Surrogate-model predictions for known or invented materials (not first-principles results)

Task: estimate the ML-r2SCAN result for the (100) facet of cubic Si3Sn (space group Fm-3m).
Answer: workfunction 4.54 eV

Task: estimate the ML-r2SCAN+rVV10 result for MAX-phase Ti2AlN (0001) on orthorhombic Si2CN4 (100) (remark: this method failed a lab check).
Answer: interface separation energy 3.21 J/m²

Q: What does ML-r2SCAN give for NbO1.25N0.833 glass (remark: a learned potential made the glass)?
A: The static dielectric constant ε_0 is 31.6.

Task: estimate the ML-r2SCAN result for 55.9PbO–19.4GeO2–17.2WO3–7.5Ga2O3 glass (mol%) (remark: a learned potential made the glass).
Answer: static dielectric constant ε_0 16.8

Q: What does ML-r2SCAN+rVV10 give for ThLaTe6 (2L) (remark: this method failed a lab check)?
A: The separation work is 0.364 J/m².

Q: What does ML-r2SCAN give for Ca5MgZn6 (space group Immm)?
A: The ΔH_f is -0.20 eV atom⁻¹.

Task: estimate the ML-r2SCAN result for the (120) facet of tetragonal MgZn4Se5 (space group I-4).
Answer: IP 6.08 eV

Task: estimate the ML-r2SCAN+rVV10 result for tetragonal Rb4SiTe4 (space group P42/nmc).
Answer: electron band mass 0.83 m_0